Estimates, from a fitted model

# ML-estimated highest phonon frequency [cm⁻¹]; ML-estimated formation enthalpy [eV/atom]; ML-estimated Debye characteristic temperature [K]
InPdBr3 | 247 -0.84 129
SrCdSe0.4S1.6O6 | 1136 -1.99 314
Mg₂As₀.₅P₁.₅O₇ | 1212 -2.72 645
Co₁.₉₆Zn₀.₀₄O₃ | 671 -1.27 578
Mg2 S4 Zr1 | 402 -1.73 350
Hf1 O27 P6 Sn1 Sr8 | 1124 -3.17 444
Br2 Ni1 O6 | 911 -0.25 288
Br6 Cs2 Eu3 I6 Te1 | 209 -1.58 104
Sr11C2O10 | 752 -2.59 358
CeAuSb₁.₉₂Ga₀.₀₈ | 165 -0.79 199
Cl1 N1 Pb1 | 1112 -0.34 166
Co₀.₉₄Fe₀.₀₆O | 454 -1.29 497
Au1 I7 Sn2 | 188 -0.38 103
As1 F2 H3 O6 | 2445 -0.80 255
C2 K2 Mo1 | 1536 0.09 236
Cs1 N5 Ni10 | 608 -0.03 342
Br1 Cl1 H4 O4 | 3065 -0.32 208
Ga3 In1 P4 | 373 -0.48 398
H1 Re1 Se4 | 1048 -0.21 161
FeF₁.₉₈S₀.₀₂ | 513 -2.47 428
Ga1 H4 Li1 | 1901 -0.14 294
Ga3 Pr1 | 219 -0.61 282
TiWO4 | 768 -2.63 543
Ba2 Fe1 O5 Tm1 | 714 -2.97 359